Properties predicted by machine learning for possibly hypothetical materials (not calculations):

Crystal	Symmetry	Case	Theory	Result
BaTa<sub>2</sub>O<sub>6</sub>	C2/m	-	ML-HSE06	birefringence 0.149
Ni<sub>2</sub>NbO<sub>6</sub>	P4<sub>2</sub>/mnm	-	ML-r2SCAN+U	⟨ε<sub>2</sub>^inter⟩ (800–2500 nm) 11.6
Ra<sub>3</sub>Sb<sub>2</sub>As<sub>4</sub>F<sub>36</sub>	Fdd2	-	ML-r2SCAN+rVV10 shifted to the HSE06 gap	maximum theoretical PV efficiency for a 0.5-micrometer-thick absorber (direct absorption only) 0.0 %
C<sub>2</sub>H<sub>2</sub>N<sub>8</sub>O<sub>3</sub>Sr	C2/c	-	ML-r2SCAN+rVV10	vibrational Helmholtz free energy at 50 K 148.5 meV per atom
CuY<sub>4</sub>Al	Amm2	-	ML-r2SCAN	lowest plasmon energy 12.5 eV
Rb<sub>6</sub>TeSeF<sub>2</sub>	P4/mbm	-	ML-r2SCAN+rVV10	density-of-states mass m<sub>d</sub>* for holes 5.7 m_e
In2PdPtN	P4/mmm	-	ML-r2SCAN	density of states at the Fermi level 0.317 per eV per atom
Fd-3m Si(111) on Pnma MoO3(100)	-	-	ML-r2SCAN+rVV10	interface dipole (ID) -1.91 eV
RhMnP6	R-3	-	ML-r2SCAN	crystallographic density D<sub>x</sub> 4.72 g/cm³
Ba<sub>2</sub>CdSb<sub>2</sub>	P1	at 300 K	ML-r2SCAN+rVV10	percentage contribution of tunneling to thermal conductivity 9.7
SrNbNi<sub>2</sub>B<sub>2</sub>C	P2<sub>1</sub>	-	ML-r2SCAN	imaginary dielectric function ε<sub>2</sub>(633 nm) 19.8
Zr<sub>3</sub>Sc<sub>16</sub>TiPd<sub>5</sub>Au<sub>15</sub>	P3m1	-	ML-r2SCAN	daylight transmittance of a 10 nm film 34.5 %
LaZr<sub>4</sub>Se<sub>8</sub>	R-3m	-	ML-r2SCAN+rVV10	Im ε<sub>inter</sub> at ħω = 0.75 eV 2.21
InAg2Sb3Se9	P-1	-	ML-r2SCAN + SOC	SOC-induced valence-band spin splitting 0.00 meV
Dy<sub>9</sub>Sb<sub>5</sub>O<sub>5</sub>	P4/n	-	ML-r2SCAN	E<sub>coh</sub> 5.88 eV atom⁻¹
Mg<sub>5</sub>MnV<sub>2</sub>O<sub>8</sub>	Pm	-	ML-r2SCAN+U shifted to the HSE06 gap	refractive index at a wavelength of 589 nm 1.98
CuMg<sub>14</sub>AlO<sub>16</sub>	P4/mmm	-	ML-r2SCAN	vibrational Helmholtz free energy at 200 K 66.7 meV per atom
Sr<sub>4</sub>LiAgIr<sub>2</sub>	Amm2	-	ML-r2SCAN	Im ε<sub>inter</sub> at ħω = 1.5 eV 17.3
Ca<sub>4</sub>Ni<sub>3</sub>Al<sub>16</sub>	P4/mmm	-	ML-r2SCAN	minimum unscreened plasma frequency 2.18 eV
Zr<sub>2</sub>Ga<sub>2</sub>Al	Fdd2	-	ML-r2SCAN	optical reflectivity R at 550 nm 49.1 %
RhZnTe<sub>4</sub>	P2<sub>1</sub>/c	-	ML-r2SCAN	estimated E<sub>gap</sub> with SO coupling 0.00 eV
Sc2Te2PdAuO12	R-3m	-	ML-r2SCAN	density-of-states mass m<sub>d</sub>* for holes 7.6 m_e
Sr<sub>2</sub>CuInO<sub>3</sub>S	P4/nmm	-	ML-r2SCAN	specific heat capacity at constant volume c<sub>V</sub> (T = 298 K) 0.403 J/g·K
La<sub>2</sub>Fe<sub>3</sub>Cr	R-3m	-	ML-r2SCAN	bulk modulus of elasticity 63 GPa